Estimates for ideal, clean interfaces

crystal	theory	remark	work of separation [J/m²]
P-3m1 Hf2N2S(0001) on F-43m GaN(111)A	ML-estimated r²SCAN+rVV10	-	3.36
orthorhombic NiGe (101) on top of orthorhombic Zr3AlN (021)	ML-estimated r²SCAN+rVV10	-	4
Pd (001) coating on MgTiO3 (0001)	ML-estimated r²SCAN+rVV10	this method failed a lab check: a work of adhesion's change between two substrates	1.01
hexagonal Ti (0001) on top of cubic ScSb (100)	ML-estimated r²SCAN+rVV10	-	2.61
tetragonal Ta5Si3 (211) on top of cubic Mo3Si (100)	ML-estimated r²SCAN+rVV10	-	4.46
Pm-3m CuAu3(100) on Cmme Pb2OClF(010)	ML-estimated r²SCAN+rVV10	this method failed a lab check: work of separation	0.71
cubic PaIr3 (100) on top of tetragonal RbN3 (112)	ML-estimated r²SCAN+rVV10	this method failed a lab check: work of separation	0.9
cubic SrZrO3 (110) on top of tetragonal TlInTe2 (110)	ML-estimated r²SCAN+rVV10	-	0.98
cubic Pd16S7 (110) on top of cubic Co (100)	ML-estimated r²SCAN+rVV10	-	3.25
cubic Ag (100) on top of cubic SrF2 (110)	ML-estimated r²SCAN+rVV10	this method failed a lab check: work of separation	0.47
I4/mcm Zr2Ni(110) on Pm-3m PdCu3(100)	ML-estimated r²SCAN+rVV10	-	3.87
orthorhombic V6Si5 (010) on top of cubic TbN (100)	ML-estimated r²SCAN+rVV10	this method failed a lab check: work of separation	2.51
P4/mmm TiAl(110) on F-43m BeTe(100)	ML-estimated r²SCAN+rVV10	this method failed a lab check: work of separation	1.93
orthorhombic Ba2ZnAs2 (010) on top of trigonal SrMg2Sb2 (10-11)	ML-estimated r²SCAN+rVV10	-	0.69
tetragonal BiOF (001) on top of monoclinic NdS2 (100)	ML-estimated r²SCAN+rVV10	-	0.7
cubic NaCl (110) on top of trigonal Ho2O2Se (0001)	ML-estimated r²SCAN+rVV10	-	0.34
tetragonal VNi3 (112) on top of cubic Ag (110)	ML-estimated r²SCAN+rVV10	-	2.65
tetragonal NbIr (101) on top of tetragonal TaP (001)	ML-estimated r²SCAN+rVV10	-	4.85
cubic TiTc (110) on top of monoclinic Ga2O3 (100)	ML-estimated r²SCAN+rVV10	this method failed a lab check: work of separation	1.51
cubic TaC (100) on top of tetragonal RuO2 (101)	ML-estimated r²SCAN+rVV10	-	1.82
hexagonal Pt2Si3 (0001) on top of orthorhombic Cu2CdSiSe4 (010)	ML-estimated r²SCAN+rVV10	this method failed a lab check: work of separation	1.23
P63/mmc Ti(0001) on Fm-3m Cu(110)	ML-estimated r²SCAN+rVV10	-	4.12
tetragonal AlGaAs2 (100) [zincblende (110)] on top of cubic C (100)	ML-estimated r²SCAN+rVV10	-	3.12
cubic LaNi2 (111) on top of orthorhombic YAlO3 (110)	ML-estimated r²SCAN+rVV10	this method failed a lab check: work of separation	2.1